Estimates for ideal, clean interfaces

compound  theory  remark  work of separation [J/m²]
Ni(001) in contact with orthorhombic perovskite-structured LaInO₃(001)  ML-predicted r2SCAN+rVV10  this method failed a lab check: a work of adhesion's change between two substrates  2.1
P-62m Pt2Ge(10-10) on I4/mmm In(101)  ML-predicted r2SCAN+rVV10  -  2.31
NbP(001)/CrB(010)  ML-predicted r2SCAN+rVV10  -  4.72
PtSn(10-11)/NbRh₃(100)  ML-predicted r2SCAN+rVV10  -  3.58
Pnnm CrB4(100) on Fm-3m Cu(110)  ML-predicted r2SCAN+rVV10  -  3.78
P63mc Ru7B3(10-10) on Pnma TlF3(101)  ML-predicted r2SCAN+rVV10  this method failed a lab check: work of separation  2.62
P4132 Nb3Al2C(110) on Fm-3m GeTe(110)  ML-predicted r2SCAN+rVV10  this method failed a lab check: work of separation  2.07
PtSi(101)/IrGe(101)  ML-predicted r2SCAN+rVV10  -  3.39
tetragonal MoO₂(001)/Cs₂P₃(001)  ML-predicted r2SCAN+rVV10  this method failed a lab check: work of separation  0.36
Pt(110)/TbTe(100)  ML-predicted r2SCAN+rVV10  -  3.15
Fm-3m Ir(100) on Pnma Sr3GeO(010)  ML-predicted r2SCAN+rVV10  this method failed a lab check: work of separation  2.09
TiRe(111)/Sn₂S₃(001)  ML-predicted r2SCAN+rVV10  this method failed a lab check: work of separation  3.07
Ti₄O₅(101)/ZrTe(11-20)  ML-predicted r2SCAN+rVV10  -  2.21
Ti₈C₅(01-12)/Fe₃O₄(100)  ML-predicted r2SCAN+rVV10  -  4.71
V₂B₃(111)/Cs₂O(0001)  ML-predicted r2SCAN+rVV10  this method failed a lab check: work of separation  0.6
CoGe₂(201)/LaRh₂(100)  ML-predicted r2SCAN+rVV10  -  3.14